Surrogate-model predictions for possibly hypothetical materials (not simulated directly).

amorphous Si90Sc10 oxynitride with 6% N; ML-r2SCAN+rVV10 (remark: a learned potential made the glass); mass density ρm 2.39 g/cm³
amorphous Si72Ni28 oxide; ML-r2SCAN+rVV10 (remark: a learned potential made the glass); mass density ρm 2.67 g/cm³
non-crystalline tin-tellurium-selenium (6 at.% Sn, 66 at.% Te and 28 at.% Se); ML-r2SCAN+rVV10 (remark: a learned potential made the glass); mass density ρm 5.49 g/cm³
non-crystalline Hf-Ta-Y-O (cation ratio Hf:Ta:Y = 71:20:9); ML-r2SCAN+rVV10 (remark: a learned potential made the glass); mass density ρm 8.88 g/cm³
non-crystalline Y-Si-O (cation ratio Y:Si = 68:32); ML-r2SCAN+rVV10 (remark: a learned potential made the glass); mass density ρm 4.45 g/cm³
amorphous Ge21Te40Se39; ML-r2SCAN+rVV10 (remark: a learned potential made the glass); mass density ρm 4.84 g/cm³
amorphous Si70Zn21Ca9 oxide; ML-r2SCAN+rVV10 (remark: a learned potential made the glass); mass density ρm 2.79 g/cm³
non-crystalline Hf38.2Y1.2O25.5N35.2; ML-r2SCAN+rVV10 (remark: a learned potential made the glass); mass density ρm 10.06 g/cm³
amorphous Te20Ga70S10; ML-r2SCAN+rVV10 (remark: a learned potential made the glass); mass density ρm 5.22 g/cm³
non-crystalline Ti-doped Al2O3 (21 cation % Ti); ML-r2SCAN+rVV10 (remark: a learned potential made the glass); mass density ρm 3.37 g/cm³
non-crystalline Ba-Si-O (cation ratio Ba:Si = 50:50); ML-r2SCAN+rVV10 (remark: a learned potential made the glass); mass density ρm 4.25 g/cm³
non-crystalline zirconium-palladium-phosphorus-nitrogen (50 at.% Zr, 30 at.% Pd, 6 at.% P and 14 at.% N); ML-DFT-r2SCAN (remark: a learned potential made the glass); mass density ρm 7.78 g/cm³
non-crystalline Si-P-La-O (cation ratio Si:P:La = 64:22:14); ML-r2SCAN+rVV10 (remark: a learned potential made the glass); mass density ρm 2.89 g/cm³
non-crystalline zinc-arsenic-tellurium (32 at.% Zn, 49 at.% As and 19 at.% Te); ML-r2SCAN+rVV10 (remark: a learned potential made the glass); mass density ρm 5.24 g/cm³
non-crystalline Nb33O36.2N30.8; ML-r2SCAN+rVV10 (remark: a learned potential made the glass); mass density ρm 4.98 g/cm³
non-crystalline gallium-germanium-tellurium-selenium (7 at.% Ga, 30 at.% Ge, 40 at.% Te and 23 at.% Se); ML-r2SCAN+rVV10 (remark: a learned potential made the glass); mass density ρm 5.09 g/cm³
non-crystalline W-Zr-Ca-O (cation ratio W:Zr:Ca = 36:34:30); ML-r2SCAN+rVV10 (remark: a learned potential made the glass); mass density ρm 5.31 g/cm³
non-crystalline Si-Na-Al-O (cation ratio Si:Na:Al = 75:19:6); ML-r2SCAN+rVV10 (remark: a learned potential made the glass); mass density ρm 2.29 g/cm³
amorphous Si61Al20B15Zr4 oxynitride with 22% N; ML-r2SCAN+rVV10 (remark: a learned potential made the glass); mass density ρm 2.60 g/cm³
non-crystalline Al19.6P17.4O42.8N20.1; ML-r2SCAN+rVV10 (remark: a learned potential made the glass); mass density ρm 2.94 g/cm³
amorphous W53Ta34B13; ML-DFT-r2SCAN (remark: a learned potential made the glass); mass density ρm 16.55 g/cm³
non-crystalline IGTO (Ga:Sn:In = 48:41:11); ML-r2SCAN+rVV10 (remark: a learned potential made the glass); mass density ρm 6.12 g/cm³
non-crystalline Lu-Ti-Zr-O (cation ratio Lu:Ti:Zr = 58:32:10); ML-r2SCAN+rVV10 (remark: a learned potential made the glass); mass density ρm 7.32 g/cm³
non-crystalline Si24.8Mg17.2O40.6N17.4; ML-r2SCAN+rVV10 (remark: a learned potential made the glass); mass density ρm 2.83 g/cm³
non-crystalline Sn-Zn-Si-Ga-O (cation ratio Sn:Zn:Si:Ga = 66:23:6:5); ML-r2SCAN+rVV10 (remark: a learned potential made the glass); mass density ρm 6.13 g/cm³
non-crystalline W/In/Si-doped SnO2 (10 cation % W, 8 cation % In and 5 cation % Si); ML-r2SCAN+rVV10 (remark: a learned potential made the glass); mass density ρm 6.41 g/cm³
non-crystalline B18Si15.9Al8O32.5N25.6; ML-r2SCAN+rVV10 (remark: a learned potential made the glass); mass density ρm 2.44 g/cm³
amorphous Ca66Zr25B5Mg4; ML-DFT-r2SCAN (remark: a learned potential made the glass); mass density ρm 2.34 g/cm³
amorphous Ge13Sb6Te81; ML-r2SCAN+rVV10 (remark: a learned potential made the glass); mass density ρm 5.60 g/cm³
non-crystalline Nb-Hf-Zn-O (cation ratio Nb:Hf:Zn = 39:34:27); ML-r2SCAN+rVV10 (remark: a learned potential made the glass); mass density ρm 6.48 g/cm³
non-crystalline Si24.4Al13.8O46.3N15.4; ML-r2SCAN+rVV10 (remark: a learned potential made the glass); mass density ρm 2.74 g/cm³
non-crystalline Ge-In-W-O (cation ratio Ge:In:W = 72:14:14); ML-r2SCAN+rVV10 (remark: a learned potential made the glass); mass density ρm 4.48 g/cm³